Surrogate-model predictions for possibly hypothetical materials (not simulated directly).

ML-r²SCAN, quasi-harmonic to first order predicts that Hf4NbSnGeS (Pmmn) has a mean linear thermal expansion at 300 K by r2SCAN of 8.3 10⁻⁶/K.
ML-r²SCAN+rVV10, quasi-harmonic to first order gives ScSbTe₃ (R3m) a mean linear thermal expansion at 300 K by r2SCAN of 12.9 10⁻⁶/K.
ML-r²SCAN, quasi-harmonic to first order gives Co₂NbC₃ (Immm) a mean linear thermal expansion at 300 K by r2SCAN of 7.0 10⁻⁶/K.
ML-r²SCAN+U gives Ge₂TaO₆ (C2) a mean linear thermal expansion at 300 K of 3.5 ppm/K.
ML-r²SCAN predicts that Gd₃ScO₆ (R3̄) has a mean linear thermal expansion at 300 K of 6.7 ppm/K.
ML-r²SCAN+rVV10 gives HgS (P3221) a mean linear thermal expansion at 300 K of 18.8 ppm/K.
ML-r²SCAN, quasi-harmonic to first order predicts that Pd₃Cu₁₃ (P4/mmm) has a mean linear thermal expansion at 300 K by r2SCAN of 14.2 10⁻⁶/K.
ML-r²SCAN gives BeSiN₂ (R3̄m) a mean linear thermal expansion at 300 K of 6.7 ppm/K.
ML-r²SCAN gives Mg3Be2HN3 (P-4m2) a mean linear thermal expansion at 300 K of 10.6 ppm/K.
ML-r²SCAN+rVV10, quasi-harmonic to first order predicts that Te₃YBi₂ (P4₁2₁2) has a mean linear thermal expansion at 300 K by r2SCAN of 15.0 10⁻⁶/K.
ML-r²SCAN, quasi-harmonic to first order predicts that HfZr₂InC (P4/mmm) has a mean linear thermal expansion at 300 K by r2SCAN of 6.5 10⁻⁶/K.
ML-r²SCAN predicts that Ca₆CBi₂ (P4/mmm) has a mean linear thermal expansion at 300 K of 16.1 ppm/K.